Approximate values from a learned model for possibly hypothetical materials (not calculations)

Calculations on a-Si₃₉Te₁₅Se₄₆ with ML-r²SCAN with HSE06's shift (remark: a learned potential made the glass; this method failed a lab check) yield an estimated Tauc-plot optical bandgap of 1.99 eV.

Calculations on amorphous 67.5SiO₂·25La₂O₃·7.5ZnO with ML-r²SCAN with HSE06's shift (remark: a learned potential made the glass; this method failed a lab check) yield an estimated Tauc-plot optical bandgap of 6.31 eV.

Calculations on a-Si₀.₈₁Al₀.₁₂Zr₀.₀₇O₁.₀₉₄N₀.₅₆₄ with ML-r²SCAN with HSE06's shift (remark: a learned potential made the glass; this method failed a lab check) yield an estimated Tauc-plot optical bandgap of 4.25 eV.

Calculations on amorphous Hf78C22 oxide with ML-r²SCAN with HSE06's shift (remark: a learned potential made the glass; this method failed a lab check) yield an estimated Tauc-plot optical bandgap of 5.34 eV.

With ML-r²SCAN with HSE06's shift, we obtain for amorphous 64.3Al₂O₃·26.1HfO₂·9.6Sc₂O₃ (remark: a learned potential made the glass; this method failed a lab check) an estimated Tauc-plot optical bandgap of 5.94 eV.

With ML-r²SCAN with HSE06's shift, we obtain for amorphous hafnium silicon aluminum oxynitride (Si/(Hf+Si+Al) = 0.38, Al/(Hf+Si+Al) = 0.24, N/(N+O) = 0.11) (remark: a learned potential made the glass; this method failed a lab check) an estimated Tauc-plot optical bandgap of 5.00 eV.

With ML-r²SCAN with HSE06's shift, we obtain for a-Si₇₇Te₂₁S₂ (remark: a learned potential made the glass; this method failed a lab check) an estimated Tauc-plot optical bandgap of 1.13 eV.

Calculations on amorphous Hf55Al45 oxynitride with 9% N with ML-r²SCAN with HSE06's shift (remark: a learned potential made the glass; this method failed a lab check) yield an estimated Tauc-plot optical bandgap of 4.72 eV.

Calculations on a-Ta₈Si₄₃S₄₉ with ML-r²SCAN with HSE06's shift (remark: a learned potential made the glass; this method failed a lab check) yield an estimated Tauc-plot optical bandgap of 1.96 eV.

Calculations on amorphous 24.4Ta₂O₅·23.7La₂O₃·41.5ZrO₂·10.4SiO₂ with ML-r²SCAN with HSE06's shift (remark: a learned potential made the glass; this method failed a lab check) yield an estimated Tauc-plot optical bandgap of 5.08 eV.

Calculations on amorphous 65.8B₂O₃·24.6GeO₂·9.6Nb₂O₅ with ML-r²SCAN with HSE06's shift (remark: a learned potential made the glass; this method failed a lab check) yield an estimated Tauc-plot optical bandgap of 5.05 eV.

Calculations on amorphous Ti76Y24 oxide with ML-r²SCAN with HSE06's shift (remark: a learned potential made the glass; this method failed a lab check) yield an estimated Tauc-plot optical bandgap of 4.16 eV.

Calculations on amorphous 72.4Al₂O₃·20.7SiO₂·6.9CaO with ML-r²SCAN with HSE06's shift (remark: a learned potential made the glass; this method failed a lab check) yield an estimated Tauc-plot optical bandgap of 5.73 eV.

Calculations on amorphous 69.5La₂O₃·30.5TiO₂ with ML-r²SCAN with HSE06's shift (remark: a learned potential made the glass; this method failed a lab check) yield an estimated Tauc-plot optical bandgap of 4.68 eV.

Calculations on amorphous Al73Ca20Si7 oxynitride with 38% N with ML-r²SCAN with HSE06's shift (remark: a learned potential made the glass; this method failed a lab check) yield an estimated Tauc-plot optical bandgap of 4.47 eV.

Calculations on a-Ge₂₆As₄₅Se₂₉ with ML-r²SCAN with HSE06's shift (remark: a learned potential made the glass; this method failed a lab check) yield an estimated Tauc-plot optical bandgap of 0.94 eV.

Calculations on a-Si₀.₉₁Al₀.₀₉O₁.₁₂₄N₀.₅₅₄ with ML-r²SCAN with HSE06's shift (remark: a learned potential made the glass; this method failed a lab check) yield an estimated Tauc-plot optical bandgap of 5.53 eV.

With ML-r²SCAN with HSE06's shift, we obtain for amorphous 68GeO₂·32SiO₂ (remark: a learned potential made the glass; this method failed a lab check) an estimated Tauc-plot optical bandgap of 5.31 eV.

Calculations on a-Ge₄₆Te₂₃Se₄S₂₇ with ML-r²SCAN with HSE06's shift (remark: a learned potential made the glass; this method failed a lab check) yield an estimated Tauc-plot optical bandgap of 0.67 eV.

Calculations on a-Ti₁₆As₈Te₄₈S₂₈ with ML-r²SCAN with HSE06's shift (remark: a learned potential made the glass; this method failed a lab check) yield an estimated Tauc-plot optical bandgap of 0.87 eV.

With ML-r²SCAN with HSE06's shift, we obtain for amorphous Mg59Ta41 oxide (remark: a learned potential made the glass; this method failed a lab check) an estimated Tauc-plot optical bandgap of 5.00 eV.

With ML-r²SCAN with HSE06's shift, we obtain for amorphous Ge26Si28Se46 (remark: a learned potential made the glass; this method failed a lab check) an estimated Tauc-plot optical bandgap of 1.25 eV.

Calculations on amorphous In21Sn17Se62 with ML-r²SCAN with HSE06's shift (remark: a learned potential made the glass; this method failed a lab check) yield an estimated Tauc-plot optical bandgap of 1.01 eV.

Calculations on amorphous Zr70Hf16Si14 oxynitride with 15% N with ML-r²SCAN with HSE06's shift (remark: a learned potential made the glass; this method failed a lab check) yield an estimated Tauc-plot optical bandgap of 4.00 eV.